At the ML-r2SCAN+D3 level, Ga–Ge–Te glass (28 at.% Ga, 25 at.% Ge and 47 at.% Te) (remark: a learned potential made the glass) shows a formation energy of -0.1 eV/atom.
According to ML-r2SCAN+U, the (5 1 1̄) TlBa₂ScO₅ surface (C2/c) has an ionization energy of 4.8 eV.